Surrogate-model predictions

## HfO2 (space group Pca21), nearest-neighbour pair of As occupying one O site and substitutional N on the O site
ML-predicted HSE06 results
binding energy (positive if they attract) (As_O(+3) + N_O(-1) → As_O–N_O(+2)): 2.31 eV

## HfZrO4 (space group Pc), Mn_i defect next to Ti occupying one Zr site, an ordered alloy
surrogate HSE06 results
binding energy for Ti_Zr(+1) + Mn_i(+5) → Ti_Zr–Mn_i(+6): 0.61 eV

## wurtzite AlN (space group P63mc), complex of Zn substituting for Al and Ga substituting for N at nearest-neighbour separation
surrogate HSE06 results
reaction energy gain for Ga_N(+2) + Zn_Al(-1) → Ga_N–Zn_Al(+1): 2.2 eV

## 3C-SiC (space group F-43m), one C atom in place of a host Si atom next to Cl substituting for C
ML-estimated HSE06 results
fixed-charge binding energy (q = +2): 2.16 eV

## monoclinic ZrO2 (space group P21/c), Mo on Zr's site next to Te on O's site
surrogate HSE06 results
binding energy for Mo_Zr(+2) + Te_O(0) → Mo_Zr–Te_O(+2): 0.68 eV

## anatase TiO2, complex of a P atom occupying an O site and a Be atom at an interstitial site
ML-predicted HSE06 results
complex binding energy, P_O(-1) + Be_i(+2) → P_O–Be_i(+1): 0.36 eV

## wurtzite GaN (space group P63mc), Re at a Ga site paired with an extra, interstitial Li atom
ML-predicted HSE06 results
association energy for Re_Ga(-1) + Li_i(+1) → Re_Ga–Li_i(0): 0.82 eV

## zinc-blende InP, 1NN complex of a single Ga atom replacing In with the C_P substitutional defect
surrogate HSE06 results
binding energy of the pair in charge state -1: -0.07 eV

## low quartz (SiO2), extra O atom between lattice sites directly beside a single Na interstitial
surrogate HSE06 results
binding energy for Na_i(+1) + O_i(-1) → Na_i–O_i(0): 1.59 eV

## diamond cubic Si (space group Fd-3m), nearest-neighbour configuration of an extra N atom between lattice sites and a single Ag atom replacing Si
surrogate HSE06 results
energy released by the reaction Ag_Si(0) + N_i(+1) → Ag_Si–N_i(+1): 1.16 eV

## zinc-blende GaAs (space group F-43m), Si in place of one Ga atom beside Cl substituting for As
ML-estimated HSE06 results
binding energy evaluated at the valence band's top: -0.8 eV

## cubic In2O3, substitutional Ba on the In sublattice next to Hf at an In site
ML-predicted HSE06 results
charge-neutral pair binding energy: 2.38 eV

## β-Ga2O3, Cu_Ga substitutional defect in the first coordination shell of N substituting for O
ML-estimated HSE06 results
binding energy of the pair in charge state +4: 1.85 eV

## corundum (Al2O3), Be atom occupying an Al site next to Fe in place of one Al atom
ML-HSE06 results
binding energy (positive if they attract) (Be_Al(-1) + Fe_Al(-1) → Be_Al–Fe_Al(-2)): -0.3 eV

## Si2N2O (space group Cmc21), substitutional lithium on the silicon sublattice next to a missing silicon atom
ML-HSE06 results
binding energy (positive if they attract) (between neutral defects): 3.06 eV

## cuprite Cu2O, complex of Y on the Cu site and an extra, interstitial Cu atom
estimated HSE06 results
pair binding energy for a Fermi level at the valence band's top: -0.65 eV

## rutile GeO2, nearest-neighbour configuration of the Mg-on-Ge substitution and one F atom in place of a host O atom
ML-predicted HSE06 results
binding energy of the -1 complex: 1.43 eV

## zinc-blende BN, Nb_B-Zn_B complex
ML-predicted HSE06 results
binding energy (positive if they attract) (Nb_B(+2) + Zn_B(-1) → Nb_B–Zn_B(+1)): 1.65 eV

## 2H-MoS2 (space group P63/mmc), Al_Mo substitutional defect and a vacant S site on neighbouring sites
surrogate HSE06 results
pair binding energy for a Fermi level at the conduction band's bottom: -0.34 eV

## zinc-blende ZnTe, nearest-neighbor pair of a Zn vacancy and a V_Te vacancy
estimated HSE06 results
association energy for v_Te(+2) + v_Zn(-2) → v_Te–v_Zn(0): 1.7 eV